Values estimated by a neural network for known or invented materials (not calculations).

Calculations on cubic InSb(110) on triclinic HfZrO4(110) [baddeleyite (110)] with ML-r²SCAN+rVV10 with HSE06 band edges yield a VBM of InSb relative to HfZrO4 of 3.17 eV.
With ML-r²SCAN+rVV10 with HSE06 band edges, we obtain for orthorhombic SrSnO3(010) on orthorhombic Ag3PS4(010) a VBM of SrSnO3 relative to Ag3PS4 of -1.37 eV.
Calculations on tetragonal BaTiO3(110) on orthorhombic Ca2Ge(001) with ML-r²SCAN+rVV10 with HSE06 band edges yield a VBM of BaTiO3 relative to Ca2Ge of -3.46 eV.
With ML-r²SCAN+rVV10 with HSE06 band edges, we obtain for tetragonal CaMoO4(001) on cubic MgAl2O4(110) a VBM of CaMoO4 relative to MgAl2O4 of -0.83 eV.
With ML-r²SCAN+rVV10 with HSE06 band edges, we obtain for P63mc CdSe(10-10) on Amm2 BaTiO3(010) a VBM of CdSe relative to BaTiO3 of 1.74 eV.
Calculations on tetragonal ZrO2(100) on monoclinic HgCdO2(100) with ML-r²SCAN+rVV10 with HSE06 band edges yield a VBM of ZrO2 relative to HgCdO2 of -0.71 eV.
With ML-r²SCAN+rVV10 with HSE06 band edges, we obtain for cubic Ag2O(110) on cubic InSb(110) a VBM of Ag2O relative to InSb of -0.85 eV.
With ML-r²SCAN+rVV10 with HSE06 band edges, we obtain for hexagonal WS2(0001) on orthorhombic ZnSiN2(100) a VBM of WS2 relative to ZnSiN2 of 1.54 eV.
Calculations on I-4 ZnAl2Te4(100) on Pnnm FeSe2(010) with ML-r²SCAN+rVV10 with HSE06 band edges yield a VBM of ZnAl2Te4 relative to FeSe2 of -0.37 eV.
With ML-r²SCAN+rVV10 with HSE06 band edges, we obtain for HfO2(001) (Pbca) on cubic InAs(110) a VBM of HfO2 relative to InAs of -3.55 eV.
With ML-r²SCAN+rVV10 with HSE06 band edges, we obtain for orthorhombic LaCrO3(100) on hexagonal MoS2(0001) a VBM of LaCrO3 relative to MoS2 of -0.82 eV.
Calculations on orthorhombic Rb2S3(100) on kesterite Cu2ZnGeTe4(001) with ML-r²SCAN+rVV10 with HSE06 band edges yield a VBM of Rb2S3 relative to Cu2ZnGeTe4 of -0.91 eV.
With ML-r²SCAN+rVV10 with HSE06 band edges, we obtain for orthorhombic TlI(010) on sillenite Bi12SiO20(100) a VBM of TlI relative to Bi12SiO20 of 1.28 eV.
Calculations on rhombohedral RbTmO2(10-14) on monoclinic ZrSe3(001) with ML-r²SCAN+rVV10 with HSE06 band edges (remark: 4f levels left out) yield a VBM of RbTmO2 relative to ZrSe3 of -0.13 eV.
With ML-r²SCAN+rVV10 with HSE06 band edges, we obtain for Fm-3m RbBr(100) on Pca21 HfO2(100), fit 2 a VBM of RbBr relative to HfO2 of 0.98 eV.
With ML-r²SCAN+rVV10 with HSE06 band edges, we obtain for tetragonal TeO2(101) on tetragonal LuPO4(100) a VBM of TeO2 relative to LuPO4 of 1.07 eV.
Calculations on hexagonal InN(11-20) on cubic CaF2(110) with ML-r²SCAN+rVV10 with HSE06 band edges yield a VBM of InN relative to CaF2 of 4.23 eV.
Calculations on P63/mmc MoSe2(0001) on I-42d CuGaSe2(101), fit 2 with ML-r²SCAN+rVV10 with HSE06 band edges yield a VBM of MoSe2 relative to CuGaSe2 of 0.07 eV.
With ML-r²SCAN+rVV10 with HSE06 band edges, we obtain for Fm-3m NaI(100) on Pmn21 Cu2CdSiSe4(110) a VBM of NaI relative to Cu2CdSiSe4 of -1.14 eV.
With ML-r²SCAN+rVV10 with HSE06 band edges, we obtain for cubic BaTe(100) on rhombohedral CaPtF6(01-12) a VBM of BaTe relative to CaPtF6 of 3.58 eV.
With ML-r²SCAN+rVV10 with HSE06 band edges, we obtain for cubic Cs2PtCl6(110) on C-type Dy2O3(110) (remark: 4f levels left out) a VBM of Cs2PtCl6 relative to Dy2O3 of -1.38 eV.
Calculations on P212121 BaSiO3(001) on P4/mmm K2PtCl4(111) with ML-r²SCAN+rVV10 with HSE06 band edges yield a VBM of BaSiO3 relative to K2PtCl4 of -0.32 eV.
With ML-r²SCAN+rVV10 with HSE06 band edges, we obtain for P-AuBr(001) on orthorhombic Gd3GaO6(110) (remark: 4f levels left out) a VBM of AuBr relative to Gd3GaO6 of 0.54 eV.
With ML-r²SCAN+rVV10 with HSE06 band edges, we obtain for P4/nmm CaHCl(001) on Pna21 CdP2(100), fit 2 a VBM of CaHCl relative to CdP2 of -2.55 eV.
With ML-r²SCAN+rVV10 with HSE06 band edges, we obtain for cubic SrCl2(110) on half-Heusler LiZnN(100) a VBM of SrCl2 relative to LiZnN of -3.71 eV.
Calculations on double perovskite Ca3WO6(010) on cubic La2Hf2O7(110) with ML-r²SCAN+rVV10 with HSE06 band edges yield a VBM of Ca3WO6 relative to La2Hf2O7 of -0.40 eV.
Calculations on cubic BaF2(111) on zircon-type TaBO4(110) with ML-r²SCAN+rVV10 with HSE06 band edges yield a VBM of BaF2 relative to TaBO4 of -1.64 eV.
With ML-r²SCAN+rVV10 with HSE06 band edges, we obtain for cubic CoO(100) on B1 KI(110) a VBM of CoO relative to KI of 1.25 eV.
Calculations on tetragonal BaCu2O2(100) on Ag2CdSiAu4(110) (I-42m) with ML-r²SCAN+rVV10 with HSE06 band edges yield a VBM of BaCu2O2 relative to Ag2CdSiAu4 of -0.47 eV.
Calculations on Pbam Ca2SnO4(010) on Fd-3m Si(111), fit 2 with ML-r²SCAN+rVV10 with HSE06 band edges yield a VBM of Ca2SnO4 relative to Si of -2.92 eV.
With ML-r²SCAN+rVV10 with HSE06 band edges, we obtain for tetragonal AlGaAs2(100) [zincblende (110)] on orthorhombic La2TiO5(001) a VBM of AlGaAs2 relative to La2TiO5 of 3.15 eV.
With ML-r²SCAN+rVV10 with HSE06 band edges, we obtain for chalcopyrite MgGeAs2(100) on trigonal SiO2(10-11), coincidence cell 2 a VBM of MgGeAs2 relative to SiO2 of 4.18 eV.